Values estimated by a neural network for possibly hypothetical materials (not simulated directly):

BaSe3 [P-421m, #113], F-for-Se substitution
functional: ML-HSE06
remark: further charges may be stable
charge-state transition level (1+/0) referenced to the VBM: 0.43 eV

Rb2WO4 [C2/m], Dy on Rb's site
functional: ML-HSE06
remark: further charges may be stable; 4f levels left out
charge-state transition level (1+/0) referenced to the VBM: 5.20 eV

Sr2AlSbO5 [Pca21, #29], interstitial H
functional: ML-r²SCAN with HSE06 band edges
remark: further charges may be stable
charge-state transition level (1+/0) referenced to the VBM: 2.82 eV

Sr2Cu2SnGeSe6 [P-1, #2], antisite Se on the Sn sublattice
functional: ML-r²SCAN+rVV10 with HSE06 band edges
remark: further charges may be stable
charge-state transition level (1+/0) referenced to the VBM: 0.22 eV